Estimates, from a fitted model

# ML-estimated volume per atom [Å³ per atom]; ML-estimated energy of formation [eV/atom]; ML-estimated melting temperature [K]; ML-estimated highest zone-centre phonon frequency [cm⁻¹]
As₂NdO₂SmZn₂ [P4mm, #99]: 18.2, -1.96, 1789, 444
Yb₀.₂In₁.₈H₆C₅O₁₁: 11.4, -1.18, 623, 2965
TmRu4N: 14.0, -0.35, 2078, 542
Ir₂P₂Tm: 16.0, -1.02, 1971, 488
F₅O₄RbW₂: 15.3, -2.56, 804, 997
LiYAl4 [P-6m2]: 18.9, -0.38, 1351, 361
MgCu3H6Br2O6: 11.5, -1.18, 827, 2961
Ba₃Fe₄Mo₂O₁₈: 14.0, -2.09, 1325, 869
YPt2Ag3: 18.1, -0.45, 1549, 213
Ti₀.₀₂Pb₀.₉₈Cl₂: 26, -1.25, 755, 239
ClH₅Li₇O₅Sr: 10.8, -1.79, 937, 2586
CdO₄SiSr: 13.5, -2.78, 1790, 942
BBr₅Cu: 27, -0.56, 459, 767
BeF₆Zr: 14.1, -3.84, 1219, 804
Ca3Co29Si4O10: 11.2, -0.87, 1576, 557
Sm3BS9W: 21, -1.50, 1388, 742
CFNa₃O₃ [R3̄c, #167]: 12.1, -2.18, 1126, 1502
H₂₀I₁₄O₉Re₆: 20, -0.66, 548, 2549
Lu₃O₈Re: 12.0, -3.13, 2072, 841
Na3LaO4: 14.3, -2.18, 1455, 588
Sm3AlGe: 27, -0.64, 1476, 250
CuBr2O6: 14.7, -0.17, 549, 928
DyPd₁₀V₂: 15.1, -0.35, 1626, 231
Cd₄La₃S₁₀Yb: 24, -1.70, 1551, 351